Estimated by a model fitted to DFT

Mo2GaC(0001)/TaTe2(20-1) by ML-r2SCAN+rVV10 → interface separation energy 2.1 J/m^2
Ta2GaC(0001)/PrAlO3(0001) by ML-r2SCAN+rVV10 (remark: this method failed a lab check: work of separation) → interface separation energy 1.8 J/m^2
CrB(010)/Zr3Te(100) by ML-r2SCAN+rVV10 → interface separation energy 4 J/m^2
BaI2(100)/Mg3P2O8(011) by ML-r2SCAN+rVV10 → interface separation energy 0.6 J/m^2
Bi2O2Se(101)/PrBr3(11-20) by ML-r2SCAN+rVV10 → interface separation energy 0.2 J/m^2
NaCl(110) covered by La(111) by ML-r2SCAN+rVV10 (remark: this method failed a lab check: a work of adhesion's change between two substrates) → work of interfacial separation per unit area 0.7 J/m^2
YCu5(0001)/Pt3Si(11-1) by ML-r2SCAN+rVV10 → interface separation energy 3.9 J/m^2
Pnma Ni2Si(100) on P-3m1 Nd2O3(01-11) by ML-r2SCAN+rVV10 (remark: this method failed a lab check: work of separation) → interface separation energy 2 J/m^2
hexagonal CdSe(11-20)/Cs2SnCl6(100) by ML-r2SCAN+rVV10 → interface separation energy 0.2 J/m^2
PdCu3(100)/TiIr3(100) by ML-r2SCAN+rVV10 → interface separation energy 5.2 J/m^2
HoRh(110)/ZrN(100) by ML-r2SCAN+rVV10 → interface separation energy 2.3 J/m^2
Pb(100)/TlBiS2(0001) by ML-r2SCAN+rVV10 (remark: this method failed a lab check: work of separation) → interface separation energy 0.4 J/m^2
P-4m2 AlInAs2(100) [zincblende (110)] on Pnnm FeAs2(101) by ML-r2SCAN+rVV10 → interface separation energy 1.4 J/m^2
FeNi3(100)/SrSnO3(010) by ML-r2SCAN+rVV10 (remark: this method failed a lab check: work of separation) → interface separation energy 2.6 J/m^2
Im-3m Fe(110) on I4/mmm TiAl3(101) by ML-r2SCAN+rVV10 → interface separation energy 4.1 J/m^2
YTaO4(001)/Cr2O3(01-12) by ML-r2SCAN+rVV10 → interface separation energy 2.4 J/m^2
Zr3Te(100)/ZnIn2Se4(001) by ML-r2SCAN+rVV10 (remark: this method failed a lab check: work of separation) → interface separation energy 2.4 J/m^2
TaB(010)/NbC(100) by ML-r2SCAN+rVV10 → interface separation energy 6.2 J/m^2
P4/mmm CuAu(101) on R3m GeTe(11-20) by ML-r2SCAN+rVV10 (remark: this method failed a lab check: work of separation) → interface separation energy 1.4 J/m^2
YAg(100)/ScB12(110) by ML-r2SCAN+rVV10 → interface separation energy 4.3 J/m^2
β-Co(110)/ZnWO4(010) by ML-r2SCAN+rVV10 (remark: this method failed a lab check: work of separation) → interface separation energy 1.2 J/m^2
Pt2B(0001)/ThNi2(10-10) by ML-r2SCAN+rVV10 → interface separation energy 3.9 J/m^2
Mo3B2(100)/V3Si(110) by ML-r2SCAN+rVV10 → interface separation energy 5.5 J/m^2
Rh2P(111)/Ti3AlN(111) by ML-r2SCAN+rVV10 → interface separation energy 3.9 J/m^2
Pm-3m ZrRh3(110) on Pm-3n V3Si(110) by ML-r2SCAN+rVV10 → interface separation energy 6.4 J/m^2
BaBr2(001)/ZnAs2(100) by ML-r2SCAN+rVV10 → interface separation energy 0.3 J/m^2
tetragonal MoO2(100)/BaMg2Bi2(10-11) by ML-r2SCAN+rVV10 (remark: this method failed a lab check: work of separation) → interface separation energy 1.1 J/m^2
ScPt3(100)/Mo2B(001) by ML-r2SCAN+rVV10 → interface separation energy 5.6 J/m^2
HfH2(101)/Y3GaO6(110) by ML-r2SCAN+rVV10 (remark: this method failed a lab check: work of separation) → interface separation energy 1.4 J/m^2
Zr2Ni(110)/HfW2(111) by ML-r2SCAN+rVV10 → interface separation energy 5.7 J/m^2
SnS(100)/SrS(100) by ML-r2SCAN+rVV10 → interface separation energy 0.4 J/m^2
Pb2ZrTiO6(100) [perovskite (110)]/orthorhombic CaSnO3(001) by ML-r2SCAN+rVV10 → interface separation energy 3.1 J/m^2